Estimated by a model fitted to DFT

Q: What does surrogate r2SCAN+rVV10 give for an Al (111) coating on wurtzite-type ZnO (10$\bar{1}$0) (remark: this method failed a lab check: a work of adhesion's change between two substrates)?
A: The interface separation energy is 1.6 J/m².

Task: estimate the surrogate r2SCAN+rVV10 result for the fcc Co (100)/rhombohedral InSe (0001) interface (remark: this method failed a lab check: work of separation).
Answer: work of separation per unit area 1.09 J/m²

Q: What does surrogate r2SCAN+rVV10 give for the orthorhombic PtF$_4$ (010)/olivine-type BeAl$_2$O$_4$ (100) interface?
A: The work of separation per unit area is 1.73 J/m².

Q: What does surrogate r2SCAN+rVV10 give for a Sr (001) coating on scheelite-type BaWO$_4$ (101) (remark: this method failed a lab check: a work of adhesion's change between two substrates)?
A: The interface separation energy is 0.66 J/m².

Q: What does surrogate r2SCAN+rVV10 give for W(110) on Nb2C(01−12) (anti-CdI2 structure) (remark: this method has passed no lab check, and failed one on pairs that react)?
A: The interface separation energy is 4.2 J/m².

Task: estimate the surrogate r2SCAN+rVV10 result for the cubic AlP (111)B/orthorhombic Cd$_2$GeAs$_4$ (100) interface.
Answer: work of separation per unit area 0.98 J/m²

Q: What does surrogate r2SCAN+rVV10 give for the hexagonal Hf$_5$Si$_3$ (10$\bar{1}$0)/orthorhombic CaAg (001) interface?
A: The work of separation per unit area is 2.14 J/m².

Task: estimate the surrogate r2SCAN+rVV10 result for Pm-3m BaSnO3(100) on Fm-3m Li2S(110).
Answer: work of separation per unit area 1.18 J/m²

Task: estimate the surrogate r2SCAN+rVV10 result for the orthorhombic W$_2$C (101)/trigonal MgI$_2$ (0001) interface (remark: this method failed a lab check: work of separation).
Answer: work of separation per unit area 0.56 J/m²

Task: estimate the surrogate r2SCAN+rVV10 result for Pm-3m SrTl(110) on P63/mmc MnSb(10-10).
Answer: work of separation per unit area 1.49 J/m²

Q: What does surrogate r2SCAN+rVV10 give for Pm-3m TiRe(110) on R-3m RbHoSe2(10-14) (remark: this method failed a lab check: work of separation)?
A: The work of separation per unit area is 1.46 J/m².

Task: estimate the surrogate r2SCAN+rVV10 result for Pm-3m PaIr3(100) on F-43m AlSb(100) (remark: this method failed a lab check: work of separation).
Answer: work of separation per unit area 3.65 J/m²

Q: What does surrogate r2SCAN+rVV10 give for the orthorhombic PdGe (011)/tetragonal Ir$_3$Si (001) interface?
A: The work of separation per unit area is 3.3 J/m².

Task: estimate the surrogate r2SCAN+rVV10 result for Pnma TiSi(110) on P4/nmm HfSiS(001).
Answer: work of separation per unit area 0.82 J/m²

Q: What does surrogate r2SCAN+rVV10 give for the bcc Mo (110)/hexagonal Ti$_2$GaC (10$\bar{1}$0) interface?
A: The work of separation per unit area is 3.09 J/m².

Q: What does surrogate r2SCAN+rVV10 give for the cubic YMg (100)/C49 ZrSi$_2$ (001) interface?
A: The work of separation per unit area is 2.59 J/m².

Task: estimate the surrogate r2SCAN+rVV10 result for P4/nmm HfSiS(001) on Pbcn W2C(111).
Answer: work of separation per unit area 2.02 J/m²

Task: estimate the surrogate r2SCAN+rVV10 result for the tetragonal W$_2$B (101)/tetragonal RbAgO (110) interface (remark: this method failed a lab check: work of separation).
Answer: work of separation per unit area 1.38 J/m²

Q: What does surrogate r2SCAN+rVV10 give for the hexagonal YCu$_5$ (0001)/cubic Co$_2$MnSi (111) interface?
A: The work of separation per unit area is 3.57 J/m².

Q: What does surrogate r2SCAN+rVV10 give for the Heusler Co$_2$FeSi (100)/bcc Ta (110) interface?
A: The work of separation per unit area is 4.94 J/m².

Task: estimate the surrogate r2SCAN+rVV10 result for Pm-3m TmAu(111) on P6/mmm NbB2(0001).
Answer: work of separation per unit area 3.54 J/m²

Task: estimate the surrogate r2SCAN+rVV10 result for Fm-3m Co2FeSi(111) on Fm-3m Th(100).
Answer: work of separation per unit area 3.56 J/m²

Q: What does surrogate r2SCAN+rVV10 give for the fcc Th (110)/cubic AcH$_2$ (110) interface?
A: The work of separation per unit area is 1.46 J/m².

Task: estimate the surrogate r2SCAN+rVV10 result for the rhombohedral RbTmO$_2$ (10$\bar{1}$4)/hexagonal CdSe (11$\bar{2}$0) interface.
Answer: work of separation per unit area 0.6 J/m²

Q: What does surrogate r2SCAN+rVV10 give for the fcc Al (100)/monoclinic AlWO$_4$ (20$\bar{1}$) interface (remark: this method failed a lab check: work of separation)?
A: The work of separation per unit area is 1.46 J/m².

Q: What does surrogate r2SCAN+rVV10 give for the cubic RbCaF$_3$ (100)/tetragonal AgLaOS (001) interface?
A: The work of separation per unit area is 0.64 J/m².

Task: estimate the surrogate r2SCAN+rVV10 result for the cubic PbTe (111)/apatite Ca$_5$P$_3$O$_{12}$F (0001) interface.
Answer: work of separation per unit area 0.5 J/m²

Task: estimate the surrogate r2SCAN+rVV10 result for Fm-3m Cu(111) on R-3 ZnTiO3(10-14) (remark: this method failed a lab check: work of separation).
Answer: work of separation per unit area 1.06 J/m²

Task: estimate the surrogate r2SCAN+rVV10 result for the rhombohedral PdCoO$_2$ (0001)/cubic LaSb (100) interface.
Answer: work of separation per unit area 3.19 J/m²

Task: estimate the surrogate r2SCAN+rVV10 result for the hexagonal YB$_2$ (11$\bar{2}$0)/fcc Pd (111) interface.
Answer: work of separation per unit area 4.1 J/m²

Task: estimate the surrogate r2SCAN+rVV10 result for the cubic V$_3$Sb (110)/trigonal SiO$_2$ (10$\bar{1}$1) interface (remark: this method failed a lab check: work of separation).
Answer: work of separation per unit area 3.62 J/m²

Q: What does surrogate r2SCAN+rVV10 give for the tetragonal NiF$_2$ (100)/c-BN (110) interface?
A: The work of separation per unit area is 0.97 J/m².